# Machine-learning estimates for known or invented materials (not first-principles results)

We ran an ML model of a dielectric-dependent hybrid+SOC on the LaAlₓLu₁₋ₓO₃ (x = 0.5)/La₀.₅Bi₀.₅In₀.₅Y₀.₅O₃ interface on a (001) LaLu₀.₇₅Y₀.₂₅O₃ substrate (remark: this method failed a lab check) and found that its valence band offset of LaAl₀.₅Lu₀.₅O₃ with respect to La₀.₅Bi₀.₅In₀.₅Y₀.₅O₃ is -0.4 eV.